Values estimated by a neural network for materials that may not exist.

| Formula | Space group | Case | Functional | Remark | Result |
|---|---|---|---|---|---|
| CuVCl4 | No. 2 | - | ML-r2SCAN+U+rVV10 | - | valence-band hole effective mass 6 mₑ |
| Co4Al11 | P-1 | - | ML-r2SCAN meta-GGA | - | incompressibility 135 GPa |
| a-Fe0.91B0.05P0.04 | - | - | ML-r2SCAN meta-GGA | a learned potential made the glass; the modulus is about 15% above a fully relaxed glass's | Young's modulus (Y) 148 GPa |
| BaSe3 | P-421m | As on Se's site | ML-HSE06 hybrid DFT | further charges may be stable | acceptor ionization energy (0/1-) 0.9 eV |
| melt-quenched amorphous Si0.38La0.35Sr0.17Al0.1O1.6 | - | - | an ML model of a learned potential | - | mass density ρm 4.4 g/cm3 |
| NdWO4 | No. 13 | - | ML-HSE06+D3 | 4f levels left out | estimated VBM–CBM gap 1.4 eV |
| ScAuSn(100) [F-43m] deposited on InSbS3(001) [Pnma] | - | - | ML-r2SCAN+rVV10 with HSE06 band edges | - | ΔEv (ScAuSn relative to InSbS3) 1.9 eV |
| MgGa2SnAs4 | No. 121 | - | ML-r2SCAN meta-GGA | - | estimated VBM–CBM gap 0.8 eV |
| melt-quenched amorphous La0.71Bi0.19Zn0.1O1.45 | - | - | ML-r2SCAN+rVV10 | a learned potential made the glass | material density 6.6 g/cm3 |
| PbZrO3/Ba0.5Sr0.5HfO3, coherently strained to (001)-oriented PbSnO3 | - | - | an ML model of a dielectric-dependent hybrid + SOC | this method failed a lab check | ΔEc (Ba0.5Sr0.5HfO3 relative to PbZrO3) 1.3 eV |
| InP/AlAs0.4375Sb0.5625, coherently strained to (110)-oriented InAs0.3125P0.6875 | - | - | ML-HSE06 + SOC | this method failed a lab check | ΔEv (InP relative to AlAs0.4375Sb0.5625) -0.4 eV |
| Gd(CN2)F | No. 62 | - | ML-r2SCAN meta-GGA | - | valence-band hole effective mass 1.5 mₑ |
| melt-quenched amorphous Al0.96La0.04Ox | - | - | ML-r2SCAN with HSE06's shift | a learned potential made the glass; this method failed a lab check | estimated Tauc band gap 6.1 eV |
| amorphous Si71Mn29 oxynitride with 71% N | - | - | ML-r2SCAN meta-GGA | a learned potential made the glass | static relative permittivity εr 11 |
| ZrGe2 (zirconium digermanide) | No. 63 | (131) facet | ML-RPBE | - | hydrogen adsorption energy calculated with the RPBE functional 0.0 eV |
| CoAl(110)/TiSi(001) stack | - | - | ML-r2SCAN+rVV10 | this method failed a lab check | separation work 3.2 J/m² |